Values estimated by a neural network for real and hypothetical materials.

1. Li2CsSbS4 in #146: ML-DFT (r2SCAN) hole DOS effective mass 4.7 mₑ
2. Zn2InO2(AsO4) in #15: ML-DFT (r2SCAN) hole DOS effective mass 5.9 mₑ
3. RbSn2N7O6 in #2: ML-DFT (r2SCAN) hole DOS effective mass 8.0 mₑ
4. LaGa2N3 in #36: ML-DFT (r2SCAN) hole DOS effective mass 2.31 mₑ
5. Cs2SnBi2Se5 in #61: ML-r²SCAN+rVV10 hole DOS effective mass 3.58 mₑ
6. C36H30Br2MnN2P2 in P1: ML-r²SCAN+rVV10 hole DOS effective mass 11.9 mₑ
7. C11H14ClNOCr in #4: ML-r²SCAN+rVV10 hole DOS effective mass 18.8 mₑ
8. Mn2V2O7 in C2/m: ML-r²SCAN+U hole DOS effective mass 3.09 mₑ